Approximate values from a learned model (not first-principles results)

crystal & space group & method & reflectance (450 nm) [%] \\
\hline
CuMgNiSi & P-3m1 & ML-r2SCAN & 46 \\
Ag2LaY2 & Cmcm & ML-r2SCAN & 48 \\
HfTmAsP & P63mc & ML-r2SCAN & 39 \\
InW3Zn & Cmcm & ML-r2SCAN & 52 \\
AlGe3ScSrY & Pnma & ML-r2SCAN & 44 \\
In4Mg3Rh2 & C2/m & ML-r2SCAN & 55 \\
DyMoRuSi2 & Pmm2 & ML-r2SCAN & 48 \\
Ga4Ge2LaRh & R-3m & ML-r2SCAN & 52 \\
CoGaMnZn & I-42m & ML-r2SCAN & 48 \\
Au2La8Sc & P-3m1 & ML-r2SCAN & 66 \\
Ca3Hf2Sc3Pd4Rh4 & R-3 & ML-r2SCAN & 42 \\
V5S8 & C2/m & ML-r2SCAN & 34 \\
Ag4GeTe4 & Cmcm & ML-r²SCAN+rVV10 & 36 \\
AlIr2 & P63/mmc & ML-r2SCAN & 58 \\
Cu7MgV5 & P4mm & ML-r2SCAN & 56 \\
MgSn14Y & Fm-3m & ML-r2SCAN & 80 \\
BCa2Ga2Ru2 & C2/m & ML-r2SCAN & 44 \\
Ca2Cu4ScSi2Y2 & Immm & ML-r2SCAN & 44 \\
Ir2LaP7Rh12Sc3W & Pm & ML-r2SCAN & 50 \\
Au4Cs2Pd3Y3Zn5 & Pnma & ML-r2SCAN & 47 \\
NdZn11 & Pm-3m & ML-r2SCAN & 68 \\
BaNi4Sb3Y2 & P4/nmm & ML-r2SCAN & 36 \\
HfPtTiZr & P4mm & ML-r2SCAN & 52 \\
Ag34LaRb3 & R-3m & ML-r²SCAN+rVV10 & 69 \\
Ir5TiZr6 & P2/m & ML-r2SCAN & 45 \\
As2Ni9Ir & Pm & ML-r2SCAN & 58 \\
In2MnRu & P4/mmm & ML-r2SCAN & 47 \\
TlNb4S8 & P63/mmc & ML-r2SCAN & 35 \\
Pt3RhSb4Sc2 & P-4m2 & ML-r2SCAN & 52 \\
BaPtAs2 & P2/m & ML-r²SCAN+rVV10 & 39 \\
Bi2Hf6Ni10P9 & P-62m & ML-r2SCAN & 46 \\
CoGaMnV & Pmmm & ML-r2SCAN & 53 \\